AlP₀.₆₈₇₅As₀.₃₁₂₅/In₀.₃₁₂₅Al₀.₆₈₇₅As₀.₀₆₂₅P₀.₉₃₇₅ heterojunction, coherently strained to (001)-oriented Si₀.₂₈₁₂₅Ge₀.₇₁₈₇₅ by ML-HSE06+SOC (remark: this method failed a lab check) => valence-band edge of the first layer above that of the second layer -0.01 eV